Neural-network predictions for known or invented materials.

[ML-r²SCAN+rVV10] Sn3Te3W2O15 (Imm2, No. 44), (0 1 0) face: IP = 5.99 eV
[ML-r²SCAN+U] SrMgCrF7 (P2_1/c, No. 14), (1 2 -1) face: IP = 7.10 eV